| Compound | Theory | Remark | Result |
|---|---|---|---|
| a-ZrO2–crystalline Ru3Ti interface | ML-r²SCAN | a learned potential made the glass; this method failed a lab check | WF_eff 4.17 eV |
| melt-quenched amorphous 24Al2O3·34.7TiO2·32HfO2·9.3Sc2O3 | ML-r²SCAN | a learned potential made the glass | DC dielectric constant 17.2 |